{"compound": "magnesium telluride (MgTe)", "space_group": "Pnma, No. 62", "system": "(100) facet", "method": "ML-r2SCAN+rVV10", "mean of the two principal surface stresses (tension positive) [N/m]": 0.1}
{"compound": "Er3CSe2", "space_group": "Immm, No. 71", "system": "(013) facet", "method": "ML-r2SCAN meta-GGA", "mean of the two principal surface stresses (tension positive) [N/m]": 1.7}
{"compound": "gadolinium niobate (GdNbO4)", "space_group": "C2/c, No. 15", "system": "(110) facet", "method": "ML-r2SCAN meta-GGA", "mean of the two principal surface stresses (tension positive) [N/m]": 1.3}
{"compound": "Cr2As3", "space_group": "C2/m, No. 12", "system": "(100) facet", "method": "ML-r2SCAN meta-GGA", "mean of the two principal surface stresses (tension positive) [N/m]": 0.8}
{"compound": "RuMgSi4", "space_group": "I4/mcm, No. 140", "system": "(101) facet", "method": "ML-r2SCAN meta-GGA", "mean of the two principal surface stresses (tension positive) [N/m]": 1.1}
{"compound": "MnRh2S", "space_group": "Fm-3m, No. 225", "system": "(110) facet", "method": "ML-r2SCAN meta-GGA", "mean of the two principal surface stresses (tension positive) [N/m]": 2.7}
{"compound": "PtSnTi4Sr8O20", "space_group": "I-4, No. 82", "system": "(100) facet", "method": "ML-r2SCAN meta-GGA", "mean of the two principal surface stresses (tension positive) [N/m]": 0.9}
{"compound": "Rh3Ir11Ti2La6", "space_group": "R3m, No. 160", "system": "(0001) facet", "method": "ML-r2SCAN meta-GGA", "mean of the two principal surface stresses (tension positive) [N/m]": 3.2}
{"compound": "Hf2TiC3", "space_group": "P-3m1", "system": "(01-12) surface", "method": "ML-r2SCAN meta-GGA", "mean of the two principal surface stresses (tension positive) [N/m]": 3.1}
{"compound": "Ag2BaBr4", "space_group": "I-42d, No. 122", "system": "(110) facet", "method": "ML-r2SCAN+rVV10", "mean of the two principal surface stresses (tension positive) [N/m]": 0.1}
{"compound": "ZrBa2Se4", "space_group": "I4/mmm, No. 139", "system": "(110) facet", "method": "ML-r2SCAN+rVV10", "mean of the two principal surface stresses (tension positive) [N/m]": 0.4}
{"compound": "SnSe2S6", "space_group": "C2/m", "system": "(100) surface", "method": "ML-r2SCAN+rVV10", "mean of the two principal surface stresses (tension positive) [N/m]": 0.1}
{"compound": "TiHfCSe", "space_group": "P-3m1, No. 164", "system": "(01-12) facet", "method": "ML-r2SCAN meta-GGA", "mean of the two principal surface stresses (tension positive) [N/m]": 1.7}
{"compound": "SrGaAg2Y4", "space_group": "R-3m, No. 166", "system": "(0001) facet", "method": "ML-r2SCAN meta-GGA", "mean of the two principal surface stresses (tension positive) [N/m]": 1.0}
{"compound": "ErRhSi", "space_group": "Pnma", "system": "(100) surface", "method": "ML-r2SCAN meta-GGA", "mean of the two principal surface stresses (tension positive) [N/m]": 2.0}
{"compound": "VSrSe3", "space_group": "P63/mmc, No. 194", "system": "(10-10) facet", "method": "ML-r2SCAN meta-GGA", "mean of the two principal surface stresses (tension positive) [N/m]": 0.4}
{"compound": "Ni7NaBaK", "space_group": "Cmcm, No. 63", "system": "(110) facet", "method": "ML-r2SCAN meta-GGA", "mean of the two principal surface stresses (tension positive) [N/m]": 0.8}
{"compound": "SnNiSc", "space_group": "F-43m, No. 216", "system": "(110) facet", "method": "ML-r2SCAN meta-GGA", "mean of the two principal surface stresses (tension positive) [N/m]": 0.9}
{"compound": "BeLi2GeSe4", "space_group": "R-3, No. 148", "system": "(10-14) facet", "method": "ML-r2SCAN meta-GGA", "mean of the two principal surface stresses (tension positive) [N/m]": 0.2}
{"compound": "sulfur dioxide (SO2)", "space_group": "Pmc21, No. 26", "system": "(102) facet", "method": "ML-r2SCAN+rVV10", "mean of the two principal surface stresses (tension positive) [N/m]": 0.0}
{"compound": "HoWGe", "space_group": "Pnma", "system": "(112) surface", "method": "ML-r2SCAN meta-GGA", "mean of the two principal surface stresses (tension positive) [N/m]": 1.8}
{"compound": "RhLaGe2", "space_group": "Cmcm, No. 63", "system": "(001) facet", "method": "ML-r2SCAN meta-GGA", "mean of the two principal surface stresses (tension positive) [N/m]": 1.7}
{"compound": "Nb6WSn", "space_group": "Pm-3", "system": "(201) surface", "method": "ML-r2SCAN meta-GGA", "mean of the two principal surface stresses (tension positive) [N/m]": 2.3}
{"compound": "AlZn2Y4Mg", "space_group": "P4/mmm, No. 123", "system": "(001) facet", "method": "ML-r2SCAN meta-GGA", "mean of the two principal surface stresses (tension positive) [N/m]": 0.9}